A fitted model's guesses for materials that may not exist (not simulated directly):

(10-2)-oriented Cl6GdLa surface [P21] by ML-r²SCAN => E_surf 0.18 J/m^2
(221)-oriented O2Si surface [Pbcn] by ML-r²SCAN => E_surf 1.29 J/m^2